Ba7Ag3Sb2Xe5F46 (P21)
functional: ML-r²SCAN
electron band mass: 23.3 m_0